Formula, Symmetry, Case, Theory, Remark, Result
post-perovskite zinc metagermanate, -, H interstitial defect (H_{i}), "an ML model of the study of a defect (r²SCAN, against HSE06's band edges)", further charges may be stable, "defect's formation energy in mid-gap, under the growth that favours it 0.17 eV"
Mg4Te3S, "Pmm2, orthorhombic", Au-for-Mg substitution (Au_{Mg}), "an ML model of the study of a defect (r²SCAN+rVV10, against HSE06's band edges, with one trapped carrier's self-interaction removed)", further charges may be stable, "defect's formation energy in mid-gap, under the growth that favours it 0.99 eV"
Sr3Al3Ti2SbO14, "P321, trigonal", "Ge-for-Sb substitution (Ge_{Sb}), at the chemical potential limit most favorable to the defect", ML-r²SCAN with HSE06 band edges, further charges may be stable, formation energy with Fermi level in mid gap 0.41 eV
MgHgSi2As4, I-4, "Hg vacancy, in the growth that favours it most", ML-r²SCAN+rVV10 with HSE06 band edges, further charges may be stable, formation energy with Fermi level in mid gap 1.26 eV
ZnCd7Te8, "F-43m, cubic", "Te-on-Cd antisite defect (Te_{Cd}), at the chemical potential limit most favorable to the defect", ML-r²SCAN+rVV10 with HSE06 band edges, further charges may be stable, formation energy with Fermi level in mid gap 1.49 eV
Ta4Co5As5, "I-4, tetragonal", "Mo-for-As substitution (Mo_{As}), at the chemical potential limit most favorable to the defect", ML-r²SCAN with HSE06 band edges, further charges may be stable, formation energy with Fermi level in mid gap 2.48 eV
monoclinic KLuW, -, N-for-O substitution (N_{O}), "an ML model of the study of a defect (r²SCAN, against HSE06's band edges)", further charges may be stable, "defect's formation energy in mid-gap, under the growth that favours it 2.16 eV"
Mg6SeTe5, C2/m, "Te vacancy, in the growth that favours it most", ML-r²SCAN with HSE06 band edges, further charges may be stable, formation energy with Fermi level in mid gap 0.29 eV
Sr2PO3N, Pnma, "O vacancy, in the growth that favours it most", ML-r²SCAN with HSE06 band edges, further charges may be stable, formation energy with Fermi level in mid gap 0.92 eV
Ga3AlN4, "P-43m, cubic", "Mn-for-Ga substitution (Mn_{Ga}), at the chemical potential limit most favorable to the defect", ML-r²SCAN with HSE06 band edges, further charges may be stable, formation energy with Fermi level in mid gap 1.25 eV
NaW2O5(AsO4), "P2_12_12_1, orthorhombic", "vanadium-for-Na substitution, at the chemical potential limit most favorable to the defect", ML-r²SCAN with HSE06 band edges, further charges may be stable, formation energy with Fermi level in mid gap -0.46 eV
tin monoselenide, "Pnma, orthorhombic", "Bi-for-Se substitution (Bi_{Se}), at the chemical potential limit most favorable to the defect", ML-r²SCAN+rVV10 with HSE06 band edges, further charges may be stable, formation energy with Fermi level in mid gap 0.82 eV
LiAlGeS4, "I-4, tetragonal", "vacancy on the Al sublattice (V_{Al}), at the chemical potential limit most favorable to the defect", ML-r²SCAN+rVV10 with HSE06 band edges, further charges may be stable, formation energy with Fermi level in mid gap 2.42 eV
In5Ga10As9P6, P3, "P on As's site, in the growth that favours it most", ML-r²SCAN+rVV10 with HSE06 band edges, further charges may be stable, formation energy with Fermi level in mid gap -0.06 eV
NaB3As, "P-3m1, trigonal", "P-for-As substitution (P_{As}), at the chemical potential limit most favorable to the defect", ML-r²SCAN with HSE06 band edges, further charges may be stable, formation energy with Fermi level in mid gap 0.03 eV
InCr5Se8, "C2/m, monoclinic", "Cr-on-Se antisite defect (Cr_{Se}), at the chemical potential limit most favorable to the defect", ML-r²SCAN with HSE06 band edges, further charges may be stable, formation energy with Fermi level in mid gap 2.50 eV